Estimated by a model fitted to DFT

wurtzite GaN (space group P63mc), P on N's site next to interstitial Ni | surrogate HSE (remark: shallow levels aren't counted) | transition level above valence band (+1/0) 1.87 eV
alpha-Al2O3 (space group R-3c), Re on Al's site next to Zn on Al's site | surrogate HSE (remark: shallow levels aren't counted) | transition level above valence band (-2/-3) 7.82 eV
bixbyite In2O3 (space group Ia-3), S on O's site next to interstitial H | estimated HSE | binding energy (positive if they attract) (between neutral defects) 0.15 eV
3C-SiC (space group F-43m), Bi on C's site next to Ge on Si's site | estimated HSE | binding energy (positive if they attract) (Fermi level at the valence band's top) -0.07 eV
alpha-quartz SiO2, Na-Mg pair (Na_i–Mg_Si) | ML-predicted HSE | binding energy (positive if they attract) (Mg_Si(-2) + Na_i(+1) → Mg_Si–Na_i(-1)) 2.6 eV
BN (space group #216), F-Zr pair (F_i–Zr_B) | ML-estimated HSE | binding energy (positive if they attract) (Zr_B(0) + F_i(-1) → Zr_B–F_i(-1)) 1.38 eV
ZnO (zinc oxide), vacancy-Cd pair (V_Zn–Cd_Zn) | ML-estimated HSE | binding energy (positive if they attract) (between neutral defects) 0.45 eV
cubic diamond (C), K-As pair (K_i–As_C) | surrogate HSE | binding energy (positive if they attract) (between neutral defects) 1.38 eV
β-Ga2O3 (space group #12), Ga-F pair (Ga_i–F_O) | ML-estimated HSE | binding energy (positive if they attract) (between neutral defects) 0.32 eV
AlN (aluminum nitride), C-As pair (C_Al–As_Al) | ML-predicted HSE (remark: shallow levels aren't counted) | transition level above valence band (-3/-5) 5.59 eV
2H-MoS2, Fe-Cl pair (Fe_Mo–Cl_S) | ML-estimated HSE (remark: shallow levels aren't counted) | transition level above valence band (+1/0) 0.86 eV
monoclinic HfO2 (space group #14), F-La pair (F_i–La_Hf) | ML-estimated HSE | binding energy (positive if they attract) (La_Hf(0) + F_i(+1) → La_Hf–F_i(+1)) 1.68 eV
diamond cubic Si (space group Fd-3m), N on Si's site next to interstitial Fe | surrogate HSE | binding energy (positive if they attract) (Fermi level at the conduction band's bottom) 1.14 eV
ordered ferroelectric Hf0.5Zr0.5O2, Te diffusing interstitially, doubly positive | surrogate HSE | migration barrier 1.5 eV
monoclinic ZrO2 (space group #14), W-Re pair (W_Zr–Re_Zr) | ML-HSE (remark: shallow levels aren't counted) | transition level above valence band (0/-1) 4.6 eV
beta-Si3N4, nitrogen divacancy (V_N–V_N) | surrogate HSE (remark: shallow levels aren't counted) | transition level below conduction band (+4/+2) 5.63 eV
WS2 (space group P63/mmc), As migration by the interstitial mechanism, bulk 2H, charge -1 | ML-r²SCAN | migration barrier 0.98 eV
sinoite (Si2N2O), Zn-Si pair (Zn_Si–Si_O) | ML-predicted HSE | binding energy (positive if they attract) (between neutral defects) 4.5 eV
Ge, Pd-Ga pair (Pd_Ge–Ga_Ge) | ML-estimated HSE | binding energy (positive if they attract) (Ga_Ge(-1) + Pd_Ge(0) → Ga_Ge–Pd_Ge(-1)) 0.26 eV
InGaZnO4 (indium gallium zinc oxide) (space group #10), Be-As pair (Be_Zn–As_O), an ordered alloy | surrogate HSE | binding energy (positive if they attract) (As_O(+5) + Be_Zn(0) → As_O–Be_Zn(+5)) 1.37 eV
ceria (CeO2), H-Cu pair (H_i–Cu_i) | estimated HSE (remark: shallow levels aren't counted) | transition level above valence band (+2/0) 3.11 eV
rutile TiO2 (space group #136), C-W pair (C_i–W_Ti) | ML-HSE (remark: shallow levels aren't counted) | transition level above valence band (0/-1) 3.13 eV
zinc-blende Si0.5Ge0.5, Be-In pair (Be_i–In_Ge), an ordered alloy | ML-HSE | binding energy (positive if they attract) (between neutral defects) 0.79 eV